Estimates only: a machine-learned model predicted what each named method would give, and no value below is a calculation or measurement. Some random noise has been added.

At the estimated r2SCAN level, the interface segregation energy for Ga on a host lattice site at the interface that SiGe(001) forms with NiGa (remark: an idealized interface) is -0.3 eV.
Within estimated r2SCAN, the segregation energy (negative when the best interface site is more stable than a site inside the semiconductor) for the BaSi/Si(001) heterointerface hosting Bi substituting for Si (remark: an idealized interface) comes to about -2.3 eV.
If estimated r2SCAN is used for the B_Si substitutional defect at the boundary between Si(001) and a film of La5Si3 (remark: an idealized interface), the resulting bulk-to-interface segregation energy is about -0.5 eV.
The estimated r2SCAN value of the interfacial segregation energy for As substituting for Ge at the interface between Ru and Ge(110) (remark: an idealized interface) is -0.95 eV.
For the interfacial segregation energy for a substitutional P atom at the interface of NbNi3 on Si(001) (remark: an idealized interface), the estimated r2SCAN value is -0.9 eV.
This section concerns the Hf_i defect at the interface of Si(111) with an overlayer of Pb (fcc) (remark: an idealized interface), whose interface segregation energy in estimated r2SCAN is -1.67 eV.
Next is the TaGe2 (CrSi2 type)/Si(001) heterointerface hosting interstitial Mn (remark: an idealized interface), where estimated r2SCAN puts the interfacial segregation energy (energy at the preferred interface site, taking the semiconductor interior as zero) at about -2.2 eV.
Our estimated r2SCAN estimate of the best-site segregation energy for the P_Si substitutional defect at the boundary between Si(001) and a film of PdGa (remark: an idealized interface) is -0.8 eV.
